Crystal; Symmetry; Method; mh [m_e]
CdNa2O12Sn3TeZn; R3, #146; ML-DFT (r2SCAN); 8.6
LiAc2TcO6; P21/c; ML-DFT (r2SCAN); 7.5